Surrogate-model predictions for known or invented materials:

When a-Si–N (81 at.% Si and 19 at.% N, 2.444 g/cm3) is calculated with ML-r2SCAN+rVV10 (remark: a learned potential made the glass), the energy of formation is -0.10 eV/atom.
We ran ML-r2SCAN+rVV10 on the Zr3GeO8 (001)/YNi2 (100) interface (remark: this method failed a lab check) and found that its work of separation per unit area is 2.92 J m⁻².
When As3 Ca6 Fe4 O24 Y3 [P3, #143] is calculated with ML-r2SCAN, the predicted Eg is 2.01 eV.
We ran ML-HSE06 + spin-orbit coupling on an In0.9375Ga0.0625As0.5P0.5/Hg0.25Mg0.75S0.3125Se0.6875 heterostructure, coherently strained to (001)-oriented GaSb (remark: this method failed a lab check) and found that its valence band offset Ev(In0.9375Ga0.0625As0.5P0.5) − Ev(Hg0.25Mg0.75S0.3125Se0.6875) is 1.00 eV.